Calculated results with some random noise added

cuprite (Cu2O), Mg_Cu defect by approximate hybrid DFT (HSE06) -> E(+1/0) - E_VBM 0.75 eV
argutite (GeO2), Si_Ge-v_Ge by approximate hybrid DFT (HSE06) (remark: the host may rearrange around Si_Ge–v_Ge(0); Si_Ge–v_Ge can rearrange into a lower defect; v_Ge(0) can rearrange into a lower defect; the host may rearrange around v_Ge(0); v_Ge can rearrange into a lower defect) -> binding energy of the complex ((Si_Ge–v_Ge)[0] formed from Si_Ge[0] + v_Ge[0], energy released on pairing) 0.12 eV
zinc-blende ZnSe, Se-vacancy-assisted migration of Se-site Cl, q = +3 by approximate DFT (r2SCAN) (remark: The guest and the vacancy have formal charges of one sign, so they may repel, and be kept together only by the definition) -> ΔEm for 3D migration 1.72 eV
bixbyite In2O3, Mo_In-H_i by approximate hybrid DFT (HSE06) -> binding energy of the complex ((Mo_In–H_i)[+2] formed from Mo_In[+1] + H_i[+1], energy released on pairing) -0.03 eV
zinc-blende GaAs [F-43m], Ga on As's site next to S on As's site by approximate hybrid DFT (HSE06) -> binding energy of the complex ((Ga_As–S_As)[-1] formed from Ga_As[-2] + S_As[+1], energy released on pairing) 0.45 eV
garnet Y3Al5O12, Cu interstitial migration, q = +1 by approximate hybrid DFT (HSE06) -> ΔEm for 3D migration 0.19 eV
zinc-blende Si0.5Ge0.5 [F-43m], B_Si-v_Si, long-range-ordered alloy by approximate hybrid DFT (HSE06) (remark: B_Si–v_Si can rearrange into a lower defect; B_Si(-1) can rearrange into a lower defect) -> binding energy of the complex ((B_Si–v_Si)[-1] formed from B_Si[-1] + v_Si[0], energy released on pairing) 0.06 eV
monoclinic ZrO2 [P21/c], Ti on Zr's site next to a vacancy of O by approximate hybrid DFT (HSE06) -> binding energy of the complex ((Ti_Zr–v_O)[0] formed from Ti_Zr[-1] + v_O[+1], energy released on pairing) 0.45 eV
4H-SiC, Mg_Si-Ti_Si by approximate hybrid DFT (HSE06) -> E(0/-1) - E_VBM 1.01 eV
rutile TiO2, Al_Ti-v_O by approximate hybrid DFT (HSE06) (remark: sensitive to the host's soft mode) -> binding energy of the complex (Fermi level at the host's own trapped hole's level, energy released on pairing) -0.31 eV
corundum Al2O3, Ru interstitial migration, q = +1, unpaired electrons: 1 by approximate DFT (r2SCAN) -> ΔEm for migration in the (0 0 1) plane 3.49 eV
bixbyite Sc2O3, Sb interstitial migration, q = +5 by approximate DFT (r2SCAN) (remark: r2SCAN's barrier changed by +0.54 eV from the smaller supercell to the larger, so it may not be converged in the cell's size) -> ΔEm for 3D migration 3.1 eV
diamond-cubic Ge, C_Ge-H_i by approximate hybrid DFT (HSE06) -> E_CBM - E(0/-1) 0.04 eV
wurtzite AlN [P63mc], B on Al's site next to a vacancy of Al by approximate hybrid DFT (HSE06) (remark: B_Al–v_Al can rearrange into a lower defect; v_Al can rearrange into a lower defect) -> binding energy of the complex ((B_Al–v_Al)[0] formed from B_Al[0] + v_Al[0], energy released on pairing) 0.69 eV
α-quartz SiO2, N_O-Sn_Si by approximate hybrid DFT (HSE06) -> E(0/-1) - E_VBM 3.27 eV
monoclinic ordered Hf0.5Zr0.5O2 [Pc], N_O-Ti_Hf, long-range-ordered alloy by approximate hybrid DFT (HSE06) -> E(-2/-3) - E_VBM 5.43 eV
hafnon (HfSiO4), La_Hf-Ti_Hf by approximate hybrid DFT (HSE06) -> E(0/-1) - E_VBM 1.19 eV
wurtzite BeO, Be-vacancy-assisted migration of Be-site Na, q = -3 by approximate hybrid DFT (HSE06) (remark: The guest and the vacancy have formal charges of one sign, so they may repel, and be kept together only by the definition) -> ΔEm for migration in the (0 0 1) plane 1.96 eV
zincite (ZnO), v_Zn-v_Zn by approximate hybrid DFT (HSE06) (remark: the host may rearrange around v_Zn–v_Zn(0)) -> binding energy of the complex ((v_Zn–v_Zn)[0] formed from v_Zn[0] + v_Zn[0], energy released on pairing) 1.75 eV
rhombohedral LiTaO3, F interstitial migration, q = -1 by approximate DFT (r2SCAN) -> ΔEm for 3D migration 0.97 eV
monoclinic HfO2 [P21/c], Ti on Hf's site next to interstitial Li by approximate hybrid DFT (HSE06) -> binding energy of the complex (Fermi level at the host's own trapped hole's level, energy released on pairing) 0.29 eV
bixbyite Y2O3, P interstitial migration, q = -1 by approximate DFT (r2SCAN) -> ΔEm for 3D migration 1.2 eV
diamond cubic Si [Fd-3m], Ge_Si-Pt_Si by approximate hybrid DFT (HSE06) -> binding energy of the complex ((Ge_Si–Pt_Si)[+1] formed from Ge_Si[0] + Pt_Si[+1], energy released on pairing) -0.09 eV
2H-MoS2, Ti_Mo-v_Mo by approximate hybrid DFT (HSE06) -> E(0/-1) - E_VBM -0.12 eV